# Machine-learning estimates

a (021)-oriented SrZnNiSeO6 surface (space group Cmce, orthorhombic) (from the bulk band edges) was studied in ML-HSE, where its ionization energy equals 6.60 eV.

A Mn substitutional on Ga in zinc gallium oxide ZnGa2O4 (space group Imma, orthorhombic) was studied in ML-DD-RSH-CAM (remark: further charges may be stable), where its transition level above valence band (+1/0) equals 1.85 eV.

The (110) surface plane of niobium cobalt silicide Nb2CoSi2 (space group Immm, orthorhombic) was studied in ML-r²SCAN, where its work function equals 4.44 eV.

The (0001) surface plane of Rh5Pt6Co4 intermetallic (space group P-3m1, trigonal) was studied in ML-RPBE, where its adsorption energy of H by RPBE equals -0.10 eV.